These calculated values have been blurred a little, so none is exact.

Density functional theory with approximate PBE0 puts the transition level ε(5+/3+) measured from the VBM for N on O's site next to interstitial H in beta-Ga2O3 (C2/m) (remark: N_O–H_i(+5) may not be converged) at 1.2 eV.
[approximate dielectric-dependent hybrid + SOC] The barrier height for electrons going from Sr0.5Pb0.5Zr0.75Ti0.25O3 to LaLuO3 for the Sr0.5Pb0.5Zr0.75Ti0.25O3/LaLuO3 heterojunction on Sr0.5Pb0.5Zr0.75Ti0.25O3(001) (remark: this method failed a lab check: barrier for electrons) is about 2.69 eV.
According to approximate hybrid DFT (HSE06), the metastable transition level ε(1-/2-) measured down from the CBM for the (Be_B + H_i) complex in hexagonal BN equals about 2.3 eV.
The barrier height for holes going from MoTe2 to HfS2 for HfS2/MoTe2 bilayer (remark: this method failed a lab check: barrier for holes), according to approximate r2SCAN+rVV10 with HSE06 band edges, is 1.84 eV.
Approximate hybrid DFT (HSE06) dopant segregation energy (interface minus Ge bulk) for S in place of Ge at the interface of GaAs on Ge(001) (1.55×10¹⁴ per cm²): -0.78 eV.
Approximate DFT (r2SCAN) | a Ta3Si gate electrode on a-HfO2 (remark: a learned potential made the glass) | unrelaxed interfacial separation energy per unit area | 2.43 J m⁻²
For interstitial nitrogen diffusion in cuprite Cu2O (1- charge state) (remark: At the lowest form the closed shell isn't the lowest electronic state; In HSE06 the form with 2 unpaired electrons is 0.26 eV lower, and its own barrier is 1.32 eV), the migration barrier in all three dimensions expected from approximate hybrid DFT (HSE06) is 1.25 eV.
For reference, the approximate r2SCAN+rVV10 with HSE06 band edges barrier height for holes going from TlSbTe2 to As2Te3 for R-3m TlSbTe2(11-20) on C2/m As2Te3(001) is about 0.0 eV.
For a system consisting of Ga on Si's site next to P on Si's site in zinc-blende SiGe (F-43m, an ordered alloy) (remark: Ga_Si–P_Si(0) can rearrange into a lower defect; P_Si(+1) can rearrange into a lower defect), the approximate hybrid DFT (HSE06) Eb for neutral defects (energy released on pairing) is about 0.85 eV.
In the case of a ZrSiS contact to monolayer SnS2, the unrelaxed separation energy per unit area from approximate r2SCAN+rVV10 is 0.33 J m⁻².
Applied to Ge on (001)-oriented Si0.25Ge0.75 with Se occupying Ge or Si lattice sites at the interface (1.59 x 10^14 cm^-2) (remark: the alloy is an ordered stand-in), approximate DFT (r2SCAN) gives the energy for Ge-site substitution in the Si0.25Ge0.75 interior with respect to the main interfacial site as about -0.01 eV.
